compound  functional  remark  formation energy [eV atom⁻¹]
amorphous Ta59Sb41 oxide  ML-r²SCAN  a learned potential made the glass  -2.4